A machine-learned model estimated all of the following values to approximate the stated functional; they are not calculations or measurements. Some random noise has been added.

Within ML-estimated HSE06, the pairing energy (isolated neutral defects minus neutral pair, positive if bound) for a defect pair in monolayer WS2 with the Zr adatom next to the Ga_W substitutional defect comes to 6.4 eV.
System: the nearest-neighbour pair of F substituting for O and an extra C atom between lattice sites in bixbyite In2O3; functional: ML-estimated HSE06; pair dissociation energy (energy needed to split the neutral pair into isolated neutral defects): 0.2 eV.
For an adsorbed Au atom as a nearest neighbour of a single H adatom in monolayer WSe2 (remark: all defects neutral), the pairwise binding energy at the ML-estimated HSE06 level of theory is 2.4 eV.
For an extra vanadium atom between lattice sites directly beside an extra Li atom between lattice sites in SnO, the binding energy (cost of moving the two defects far apart, all species neutral) at the ML-estimated HSE06 level of theory is about 1.1 eV.
The ML-estimated HSE06 prediction for the binding energy (drop in energy from two distant neutral defects to one neutral pair) of the vanadium interstitial with interstitial Sc as its nearest neighbour in bixbyite In2O3 is about -0.4 eV.
With exchange and correlation described by ML-estimated HSE06, the pair binding energy (energy of the isolated neutral defects minus that of the neutral pair) for a complex of the Cr interstitial and the Au_i defect at nearest-neighbour separation in polar orthorhombic HfO2 is about 3.3 eV.
For substitutional Bi on the Te site and Au at a site normally held by Cd side by side in CdTe (F-43m), we find the ML-estimated HSE06 pair binding energy (neutral charge states, negative if unbound) to be about 0.3 eV.
ML-estimated HSE06 | substitutional C on the N site and the Co_i defect in adjacent positions in the bulk hexagonal BN lattice | binding energy (drop in energy from two distant neutral defects to one neutral pair) | 3.9 eV
In ML-estimated HSE06, the binding energy (cost of moving the two defects far apart, all species neutral) associated with monolayer MoS2 containing Se on the S sublattice and the C_S substitutional defect as nearest neighbours is 0.58 eV.
If ML-estimated HSE06 is used for an interstitial Cu atom and F at an interstitial site on neighbouring sites in BAs (F-43m), the resulting pair dissociation energy (energy needed to split the neutral pair into isolated neutral defects) is 1.41 eV.
If you need the binding energy (drop in energy from two distant neutral defects to one neutral pair) for the nearest-neighbour configuration of the O-on-Se substitution and the Ni interstitial in zinc-blende ZnSe, ML-estimated HSE06 gives 0.9 eV.
The association energy (energy released on pairing, with all species neutral) for a complex of a single Cu adatom and a single Ti adatom at nearest-neighbour separation in monolayer WSe2, according to ML-estimated HSE06, is 1.4 eV.
ML-estimated HSE06 | a complex of substitutional Ca on the Ga site and Se occupying one P site at nearest-neighbour separation in zinc-blende GaP | pair dissociation energy (energy needed to split the neutral pair into isolated neutral defects) | 2.9 eV
For a defect pair in bulk 2H-WS2 with the Nb_W substitutional defect next to Zr at an interstitial site, the neutral-pair binding energy expected from ML-estimated HSE06 is 1.8 eV.
